Estimates, from a fitted model

ML-estimated volume modulus [GPa]:
Sn0.94Ge0.06Mo6S8 is 82
HfP$_{2}$Ru$_{2}$ (space group Pnma) is 206
Co3Sb3S (space group Fd-3m) is 118
SrH$_{4}$TeO$_{6}$ is 50.0
Dy$_{1.9}$Tm$_{0.1}$CdS$_{4}$ is 74
Ba$_{2}$LaMn$_{2}$F$_{21}$ is 25.2
Ba$_{2}$Co$_{6}$O$_{11}$ is 117
dichromium carbide is 242
HoTc$_{6}$ (space group Pm-3m) is 223
K0.04Rb0.96S8 is 11.0
Hf$_{6}$V$_{5}$O is 139
CaMg(GeO$_{3}$)$_{2}$ is 107
Ba6Pr2Si3Ga2O18 is 104
CuGa is 106
Ge$_{0.98}$In$_{0.02}$ is 69
As$_{2}$O$_{8}$Sr$_{3}$ (space group P2$_{1}$/c) is 81
INO$_{3}$ (space group P6$_{3}$) is 17.6
Ba$_{2}$CrReO$_{6}$ is 160
YNi$_{2}$Ge$_{2}$ is 121
C10O10Rh is 9.8
MgP$_{2}$ (space group P4$_{1}$2$_{1}$2) is 51
Cs$_{5}$Hg$_{2}$Br$_{9}$ is 10.3
LiNa$_{2}$MnAg$_{2}$O$_{6}$ is 51
Y$_{6}$CrGe$_{3}$PbO$_{19}$ is 121
PrTeAs3 is 69
Cr2TeS is 69
Sr$_{2}$CaCu$_{2}$(YO$_{4}$)$_{2}$ is 117
MnAlPd is 107
Y2SrAl2O7 (space group I4/mmm) is 176
Rb2Ce(SbO4)2 is 72
Ca$_{3}$Sc$_{4}$O$_{9}$ is 141
GaAsPd$_{5}$ is 155